Output of a DFT surrogate for materials that may not exist.

At the ML-DFT (r2SCAN) level, Li dissolved in W at 800 K shows a Gibbs free energy of grain boundary segregation of -0.8 eV.

At the ML-DFT (r2SCAN) level, Se dissolved in Cu at 500 K shows a Gibbs free energy of grain boundary segregation of -0.8 eV.

According to ML-DFT (r2SCAN), Ta in Al at 500 K has a Gibbs free energy of grain boundary segregation of -0.3 eV.

According to ML-DFT (r2SCAN), Br dissolved in Pt at 400 K has a Gibbs free energy of grain boundary segregation of -1.1 eV.

At the ML-DFT (r2SCAN) level, N dissolved in Ta at 750 K shows a Gibbs free energy of grain boundary segregation of -1.3 eV.

At the ML-DFT (r2SCAN) level, I dissolved in Rh at 650 K shows a Gibbs free energy of grain boundary segregation of -1.3 eV.

According to ML-DFT (r2SCAN), C dissolved in Ni at 700 K has a Gibbs free energy of grain boundary segregation of -0.8 eV.

According to ML-DFT (r2SCAN), Se dissolved in Ir at 450 K has a Gibbs free energy of grain boundary segregation of -1.5 eV.

At the ML-DFT (r2SCAN) level, Y in Ag at 550 K shows a Gibbs free energy of grain boundary segregation of -0.4 eV.

According to ML-DFT (r2SCAN), Cu in Ti at 750 K has a Gibbs free energy of grain boundary segregation of -0.4 eV.

According to ML-DFT (r2SCAN), Li dissolved in Cu at 500 K has a Gibbs free energy of grain boundary segregation of -0.3 eV.

At the ML-DFT (r2SCAN) level, Mo in Rh at 900 K shows a Gibbs free energy of grain boundary segregation of -0.2 eV.

According to ML-DFT (r2SCAN), In dissolved in Mo at 800 K has a Gibbs free energy of grain boundary segregation of -0.9 eV.

At the ML-DFT (r2SCAN) level, N dissolved in Cu at 700 K shows a Gibbs free energy of grain boundary segregation of -0.6 eV.

According to ML-DFT (r2SCAN), Hf dissolved in Cu at 650 K has a Gibbs free energy of grain boundary segregation of -0.8 eV.

At the ML-DFT (r2SCAN) level, Hg dissolved in Au at 900 K shows a Gibbs free energy of grain boundary segregation of -0.3 eV.

At the ML-DFT (r2SCAN) level, O dissolved in Ru at 750 K shows a Gibbs free energy of grain boundary segregation of -1.4 eV.

At the ML-DFT (r2SCAN) level, Ru dissolved in Al at 550 K shows a Gibbs free energy of grain boundary segregation of -0.5 eV.

At the ML-DFT (r2SCAN) level, V dissolved in W at 550 K shows a Gibbs free energy of grain boundary segregation of -0.2 eV.

At the ML-DFT (r2SCAN) level, Ge dissolved in Pd at 400 K shows a Gibbs free energy of grain boundary segregation of -0.6 eV.

According to ML-DFT (r2SCAN), Re dissolved in Cu at 500 K has a Gibbs free energy of grain boundary segregation of -0.3 eV.

According to ML-DFT (r2SCAN), N dissolved in Mo at 550 K has a Gibbs free energy of grain boundary segregation of -2.2 eV.

At the ML-DFT (r2SCAN) level, Ga dissolved in Cu at 750 K shows a Gibbs free energy of grain boundary segregation of -0.2 eV.